Calculated results with some random noise added

approximate r2SCAN gives B_i in charge state -1 in C (space group Fd-3m) (diamond-cubic, unpaired electrons: 2) an energy barrier for diffusion (excluding formation) (in all three dimensions) of 4.15 eV.

approximate r2SCAN predicts that the +2 state of Mn(i) in 3C-SiC (unpaired electrons: 5) has a hopping barrier for long-range diffusion (in all three dimensions) of 2.38 eV.